Fe5SbB2 (Immm); ML-r2SCAN meta-GGA; root-mean-square Fermi velocity: 3.26 ×10⁵ m/s
Rh5AuZn6 (Immm); ML-r2SCAN meta-GGA; ε2 at 0.5 eV excluding the intraband (Drude) term: 37.5
Zr2Nb3Cu7O15 (Pmma); ML-r2SCAN meta-GGA; Poisson's ratio (μ): 0.369
Rb(NH3)2I (C2/c); ML-r2SCAN+rVV10 shifted to the HSE06 gap; birefringence at 589 nm: 0.040